NiNb2O10S2 (space group P-1, No. 2)
functional: ML-r2SCAN+U+rVV10
shear modulus μ: 42.0 GPa

Hf0.75Zn0.25Ox glass
functional: ML-r2SCAN+rVV10
remark: a learned potential made the glass
material density: 8.86 g/cc

In3Ti on amorphous ZrO2
functional: ML-r²SCAN
remark: a learned potential made the glass
ideal work of separation with unrelaxed surfaces: 1.11 J/m^2

Rh3Ir3Ni2Mg8 (space group P4/mmm, No. 123)
functional: ML-r²SCAN
bulk modulus K: 130 GPa

Au(111)/orthorhombic perovskite-structured CaZrO3(001) interface
functional: ML-r2SCAN+rVV10
remark: this method failed a lab check
ideal work of separation (W_sep): 0.84 J/m^2

SrLaTi2O5N (space group Pc)
functional: ML-HSEsol
predicted bandgap energy: 2.84 eV

BiAl0.75Sc0.25O3/Ba0.5Sr0.5GeO3 on AgSbO3(001)
functional: an ML model of a dielectric-dependent hybrid with spin–orbit coupling
remark: this method failed a lab check
band offset VBM(BiAl0.75Sc0.25O3) − VBM(Ba0.5Sr0.5GeO3): 0.69 eV

Y6Ti21C26 (space group Fm-3m)
functional: ML-r²SCAN
shear modulus μ: 150 GPa

Al0.54Si0.19Ti0.16Ba0.11Ox glass
functional: ML-r2SCAN with HSE06's shift
remark: a learned potential made the glass; this method failed a lab check
predicted Tauc gap energy E_T: 4.60 eV

Sr (space group Fm-3m, No. 225), Pd at infinite dilution
functional: ML-r²SCAN
enthalpy of solution from the pure element: -0.51 eV

Zr8Be (space group Cmcm, No. 63), (111) surface plane
functional: ML-r²SCAN
work function Φ: 3.62 eV

YTlTe2 (space group R-3m, No. 166), (01-18) surface plane, from the bulk band edges
functional: ML-r2SCAN+rVV10
valence band maximum below the vacuum level: 4.15 eV